Calculated results with some random noise added

* monoclinic HfO2 (P21/c), N on O's site: approximate HSE06 (remark: the host may rearrange around N_O(+6); N_O(+6) may not be converged; N_O(+5) may not be converged) transition level below conduction band (+6/+5) 5.38 eV
* titanium dioxide (I41/amd), V_O-mediated Cl_O diffusion, anatase, triply positive: approximate r2SCAN (remark: The r2SCAN search in 96 sites also met a path whose top is at only about 1.5 eV) migration barrier (in all three dimensions) 2.25 eV
* hafnium silicate (I41/amd), nitrogen substituting for oxygen neighboring antisite silicon on the hafnium sublattice: approximate HSE06 binding energy (positive if they attract) (N_O(+1) + Si_Hf(0) → N_O–Si_Hf(+1)) 1.98 eV
* c-silicon, substitutional platinum neighboring an oxygen interstitial: approximate HSE06 transition level above valence band (+1/0) 0.17 eV
* HZO (Pc), silicon diffusing interstitially, ordered ferroelectric, net charge +4: approximate r2SCAN migration barrier (along [1 0 0]) 1.29 eV
* baddeleyite (zirconium dioxide), chlorine substituting for oxygen neighboring niobium substituting for zirconium: approximate HSE06 transition level above valence band (-1/-2) 5.15 eV
* hexagonal germania, hafnium substituting for germanium neighboring nitrogen substituting for oxygen: approximate HSE06 (remark: the host may rearrange around Hf_Ge–N_O(+2); the host may rearrange around N_O(+2)) binding energy (positive if they attract) (Fermi level at the host's own trapped hole's level) 0.79 eV
* monoclinic gallium(III) oxide, fluorine substituting for oxygen neighboring hafnium substituting for gallium: approximate HSE06 (remark: F_O–Hf_Ga(0) has rearranged away from the named sites; at or just beyond a band edge in HSE06) transition level above valence band (+2/0) 4.29 eV
* theta-aluminum oxide, fluorine substituting for oxygen neighboring hafnium substituting for aluminum: approximate HSE06 binding energy (positive if they attract) (F_O(0) + Hf_Al(-1) → F_O–Hf_Al(-1)) 2.11 eV
* c-boron nitride, beryllium substituting for boron neighboring a boron vacancy: approximate HSE06 (remark: Be_B–v_B can rearrange into a lower defect) transition level above valence band (0/-1) 1.13 eV
* 4H-silicon carbide, arsenic substituting for silicon neighboring a carbon vacancy: approximate HSE06 binding energy (positive if they attract) (Fermi level at mid-gap) 1.07 eV
* 2H-aluminum nitride, germanium substituting for aluminum neighboring an aluminum vacancy: approximate HSE06 (remark: v_Al can rearrange into a lower defect) binding energy (positive if they attract) (Ge_Al(+1) + v_Al(-1) → Ge_Al–v_Al(0)) 0.96 eV
* copper(I) oxide (Pn-3m), hydrogen interstitial: approximate HSE06 transition level above valence band (+1/0) 0.67 eV
* wurtzite gallium nitride (P63mc), beryllium substituting for gallium neighboring iron substituting for gallium: approximate HSE06 binding energy (positive if they attract) (Be_Ga(0) + Fe_Ga(0) + h⁺ → Be_Ga–Fe_Ga(+1)) -0.19 eV
* gallium antimonide (F-43m), V_Ga-mediated In_Ga diffusion, zinc-blende, triply negative: approximate HSE06 migration barrier (in all three dimensions) 2.53 eV
* quartz (silica) (P3221), gallium substituting for silicon neighboring tin substituting for silicon: approximate HSE06 (remark: the host may rearrange around Ga_Si–Sn_Si(+1)) transition level above valence band (+1/0) 0.23 eV
* C-type scandia, silicon substituting for scandium neighboring a scandium vacancy: approximate HSE06 (remark: the host may rearrange around Si_Sc–v_Sc(+2); the host may rearrange around Si_Sc–v_Sc(+1)) transition level above valence band (+2/+1) 0.52 eV
* zinc-blende ZnS (F-43m), Al on Zn's site next to Al on Zn's site: approximate HSE06 binding energy (positive if they attract) (Fermi level at the valence band's top) -0.09 eV
* yttrium oxyfluoride (R-3m), sulfur diffusing interstitially, rhombohedral, doubly negative: approximate HSE06 (remark: In r2SCAN a form with the displaced host atom further from the guest, or the host further rearranged, lies up to 0.2 eV below the lowest compact form) migration barrier (within the (0 0 1) plane) 0.82 eV
* zinc-blende GaAs (F-43m), As on Ga's site next to As on Ga's site: approximate HSE06 binding energy (positive if they attract) (As_Ga(+1) + As_Ga(+1) → As_Ga–As_Ga(+2)) -0.2 eV
* diamond (carbon), substitutional aluminum neighboring substitutional oxygen: approximate HSE06 transition level above valence band (+1/0) 1.48 eV
* calcium fluoride (Fm-3m), yttrium substituting for calcium neighboring a native fluorine interstitial: approximate HSE06 binding energy (positive if they attract) (Y_Ca(+1) + F_i(-1) → Y_Ca–F_i(0)) 0.68 eV
* cubic yttria (Ia-3), calcium substituting for yttrium neighboring nitrogen substituting for oxygen: approximate HSE06 transition level above valence band (+2/+1) 2.45 eV
* magnesium oxide (Fm-3m), V_O-mediated C_O diffusion, rock-salt, doubly negative: approximate HSE06 migration barrier (in all three dimensions) 4.78 eV
* 2H-tungsten diselenide (P63/mmc), nitrogen substituting for selenium: approximate HSE06 transition level above valence band (0/-1) -0.03 eV
* zinc oxide (P63mc), antimony diffusing interstitially, wurtzite, triply positive: approximate HSE06 (remark: In r2SCAN a form with the displaced host atom further from the guest, or the host further rearranged, lies up to 0.3 eV below the lowest compact form) migration barrier (within the (0 0 1) plane) 1.61 eV
* diamond-cubic Ge (Fd-3m), interstitial H: approximate HSE06 transition level below conduction band (+1/-1) 0.16 eV
* 2H-tungsten disulfide, niobium substituting for tungsten neighboring a tungsten vacancy: approximate HSE06 binding energy (positive if they attract) (Nb_W(-1) + v_W(0) → Nb_W–v_W(-1)) 0.2 eV
* zinc-blende SiGe, boron substituting for germanium neighboring carbon substituting for silicon, alloy in an ordered configuration: approximate HSE06 (remark: B_Ge–C_Si(-1) can rearrange into a lower defect; C_Si(0) can rearrange into a lower defect) binding energy (positive if they attract) (Fermi level at the valence band's top) -0.82 eV
* bixbyite In2O3 (Ia-3), Al on In's site next to Zr on In's site: approximate HSE06 binding energy (positive if they attract) (Fermi level at mid-gap) -0.01 eV
* β-silicon nitride, germanium substituting for silicon neighboring hafnium substituting for silicon: approximate HSE06 transition level above valence band (0/-2) 4.39 eV
* rutile tin dioxide, niobium substituting for tin neighboring an oxygen vacancy: approximate HSE06 binding energy (positive if they attract) (Nb_Sn(+1) + v_O(+2) → Nb_Sn–v_O(+3)) -0.9 eV